Machine-learning estimates, not calculations

[ML-predicted r2SCAN+rVV10] tetragonal CuAu(101) covered by hexagonal Ho(10-10): work of separation (WoS) = 3.23 J/m^2
[ML-predicted r2SCAN+rVV10] tetragonal MoO2(100) covered by trigonal Ti3O(10-11): work of separation (WoS) = 4.13 J/m^2
[ML-predicted r2SCAN+rVV10] P-4m2 HgCdTe2(001) [zincblende (100)] on P21/c TaON(11-1): work of separation (WoS) = 0.42 J/m^2
[ML-predicted r2SCAN+rVV10] Cu(111) on TiAl-ended Ti3AlC(001) (antiperovskite structure) (remark: this method has passed no lab check, and failed one on pairs that react): interfacial cleavage energy = 3.07 J/m^2